# Values estimated by a neural network for real and hypothetical materials (not simulated directly)

Nb2Tl6PdO8 (Fm-3m, cubic) by ML-DFT-r2SCAN (remark: without LO-TO splitting) -> highest zone-center phonon 787 cm-1
ordered La6W0.5Mo1.5TeO18 (P1, triclinic) by ML-DFT-r2SCAN (remark: without LO-TO splitting) -> highest zone-center phonon 860 cm-1
Cu3SbS4 (I-42m, tetragonal) by ML-DFT-r2SCAN (remark: without LO-TO splitting) -> highest zone-center phonon 314 cm-1
Gd2AlMo3HO14 (Cmc21) by ML-r2SCAN+U+rVV10 (remark: without LO-TO splitting) -> highest zone-center phonon 2758 cm-1
Sn4SrO9 (P321, trigonal) by ML-DFT-HSE06 (remark: without LO-TO splitting) -> highest zone-center phonon 776 cm-1
Pb2ZrTiO6 (Amm2) by ML-DFT-HSE06 (remark: without LO-TO splitting) -> highest zone-center phonon 787 cm-1
rubidium perbromate (Pnma, orthorhombic) by ML-DFT-HSE06 (remark: without LO-TO splitting) -> highest zone-center phonon 958 cm-1
zinc orthotitanate (P4122, tetragonal) by ML-r2SCAN0 (remark: without LO-TO splitting) -> highest zone-center phonon 732 cm-1